Learned estimates of DFT results for known or invented materials (not first-principles results):

Cu2 Ga3 Sr4 [C2/m, #12] / ML-r2SCAN / solar absorptance at zero transmittance: 38.5 %
Hf3 Ru3 Sc4 Si3 [P2<sub>1</sub>, #4] / ML-r2SCAN / solar absorptance at zero transmittance: 46.3 %